Estimated by a model fitted to DFT

formula	functional	remark	work of separation [J/m²]
RuO2(101) on SrSb2O6(11-20)	ML-estimated r2SCAN+rVV10	this method failed a lab check: work of separation	1.48
NiSi2(111) on IrO2(110)	ML-estimated r2SCAN+rVV10	-	3.28
Cu(111) on MgCN2(11-20)	ML-estimated r2SCAN+rVV10	this method failed a lab check: work of separation	0.77
Al(111) on LaNi2(111)	ML-estimated r2SCAN+rVV10	-	2.69
ThIr5(10-10) on Lu(10-10)	ML-estimated r2SCAN+rVV10	-	5.51
CuAu(101)/WB(112) (α-MoB structure)	ML-estimated r2SCAN+rVV10	this method has passed no lab check, and failed one on pairs that react	3
Mo2C(010) on SrCaSn(100)	ML-estimated r2SCAN+rVV10	this method failed a lab check: work of separation	1.98
TaN(10-10) (P-6m2) on InSe(0001) (P6_3/mmc)	ML-estimated r2SCAN+rVV10	this method failed a lab check: work of separation	0.3
Co2FeAl(111) on In(110)	ML-estimated r2SCAN+rVV10	-	2.6
Zr5Te6(10-11) on FeSe2(101)	ML-estimated r2SCAN+rVV10	this method failed a lab check: work of separation	0.77
YSi(001) on TiTc(100)	ML-estimated r2SCAN+rVV10	-	3.98
Ti2O3(11-20) on LaTe(100)	ML-estimated r2SCAN+rVV10	-	1.35
Ag(100) on TiAl3(001)	ML-estimated r2SCAN+rVV10	-	2.61
P63/mmc Os(10-10) on R-3m RbLuS2(10-14)	ML-estimated r2SCAN+rVV10	this method failed a lab check: work of separation	1.74
P6/mmm NbAu2(10-10) on Fm-3m PbTe(100)	ML-estimated r2SCAN+rVV10	this method failed a lab check: work of separation	2.17
Ni2Si(100) on Cu(110)	ML-estimated r2SCAN+rVV10	-	3.96
TiSi2(021) (Cmcm) on LuRh2(100)	ML-estimated r2SCAN+rVV10	-	3.96
TiH2(101) on K(110)	ML-estimated r2SCAN+rVV10	-	0.64
Hf2S(0001) on TmTl(111)	ML-estimated r2SCAN+rVV10	-	2.79
RbTbSe2(10-14) on ZnPdF6(0001)	ML-estimated r2SCAN+rVV10	-	1.24
LaPt2(100) on BaAgP(10-10)	ML-estimated r2SCAN+rVV10	this method failed a lab check: work of separation	1.73
PtTe2(0001) on Ta2N(11-2-1)	ML-estimated r2SCAN+rVV10	-	1.74
Os(0001)/LaAlO3(10−14) (rhombohedral perovskite structure)	ML-estimated r2SCAN+rVV10	this method failed a lab check: a work of adhesion's change between two substrates	1.54
Ta2Ni(211) on Ir2P(100)	ML-estimated r2SCAN+rVV10	-	6.82
V(111) on YbHg(110)	ML-estimated r2SCAN+rVV10	-	2.65
P-62m Pd2Si(0001) on F-43m GaN(111)A	ML-estimated r2SCAN+rVV10	this method failed a lab check: work of separation	3.38
PdGa(110) on Ta2N(10-10)	ML-estimated r2SCAN+rVV10	-	3.08
PtS(001) on AlF3(01-12)	ML-estimated r2SCAN+rVV10	-	0.59
LaRh2(110) on Ti2GaC(0001)	ML-estimated r2SCAN+rVV10	-	4.23
TaB2(10-11) on LaPb3(110)	ML-estimated r2SCAN+rVV10	-	1.7
Hf2Si(101) on MgBe2N2(0001)	ML-estimated r2SCAN+rVV10	this method failed a lab check: work of separation	1.47
Ce(001)/TiC(110) (rock salt structure)	ML-estimated r2SCAN+rVV10	this method has passed no lab check, and failed one on pairs that react	4.19